Properties predicted by machine learning for known or invented materials (not first-principles results):

When TaPt2 on Si(110) is calculated with ML-DFT (r2SCAN), the interface energy E_int is 0.14 J m-2.
We ran ML-r2SCAN with HSE06 band edges on a Ge_{Sb} center in CuCaSb [F-43m] (growth conditions most conducive to defect formation) (remark: further charges may be stable) and found that its formation energy (EF = Eg/2) is 0.21 eV.
When SrLi6TaNb3O12 [Fmm2] is calculated with ML-r2SCANh (remark: without LO-TO splitting), the highest optical phonon frequency at Γ is 807 cm-1.
When amorphous 68.1ZnO–27.2GeO2–4.7In2O3 (mol%) is calculated with ML-r2SCAN+rVV10 (remark: a learned potential made the glass), the E is 87 GPa.
We ran ML-DFT (r2SCAN) on the (113) surface of IrSr2Si3 [Fmmm] and found that its E_vac − EF is 3.47 eV.
We ran ML-r2SCAN with HSE06 band edges on Nb2AlC in contact with diamond (110) (remark: this method failed a lab check) and found that its Ec − EF at the interface is 4.44 eV.
When ordered Li2Hg0.5Cd0.5SnS4 [P-42m] is calculated with ML-r2SCAN+rVV10, the mh* is 1.27 m0.
We ran an ML model of a dielectric-dependent hybrid + SOC on the interface of CaSn0.75Zr0.25O3 with KTaO3 (substrate: PbHfO3(001)) (remark: this method failed a lab check) and found that its CBO (KTaO3 relative to CaZr0.25Sn0.75O3) is -1.02 eV.